| formula | symmetry | functional | Debye temperature T$_{D}$ [K] |
|---|---|---|---|
| monoclinic Ga$_{2}$TaO$_{5}$ | Pc, no. 7 | ML-r2SCAN+U | 481 |
| tetragonal W$_{2}$Tc$_{3}$Al | P4/mmm, no. 123 | ML-r2SCAN | 435 |
| trigonal ScIn$_{21}$Fe$_{8}$Rh$_{2}$ | P$\bar{3}$m1, no. 164 | ML-r2SCAN | 252 |
| tetragonal YAlRh$_{6}$ | P4/mmm, no. 123 | ML-r2SCAN | 377 |
| orthorhombic Hf$_{2}$FeW$_{5}$ | Cmmm, no. 65 | ML-r2SCAN | 315 |
| tetragonal Zn$_{3}$SnSe$_{4}$ | I$\bar{4}$2m, no. 121 | ML-r2SCAN | 198 |
| Ti3Mn2SiTe2O16 | C2/c | ML-r2SCAN+U | 594 |
| tetragonal La$_{2}$Rh$_{2}$Sn | P4/mbm, no. 127 | ML-r2SCAN | 204 |
| Ca2MgRh4P3 | P-4m2 | ML-r2SCAN | 372 |
| orthorhombic CaLaCuTeO$_{2}$ | Cmcm, no. 63 | ML-r2SCAN+rVV10 | 258 |
| Mg2AlZn4Cu4Pd | P42/nnm | ML-r2SCAN | 337 |
| Ba2Mg2SnAs4 | Cmc21 | ML-r2SCAN+rVV10 | 249 |
| orthorhombic Ba$_{2}$Zn$_{7}$Cl$_{18}$ | Pbcn, no. 60 | ML-r2SCAN | 209 |
| monoclinic ordered BeSnAs$_{0.5}$P$_{1.5}$ | C2, no. 5 | ML-r2SCAN+rVV10 | 426 |
| trigonal CaBLiO$_{6}$ | P312, no. 149 | ML-r2SCAN | 582 |
| monoclinic Sr$_{8}$HfZr$_{2}$O$_{14}$ | C2/m, no. 12 | ML-r2SCAN | 452 |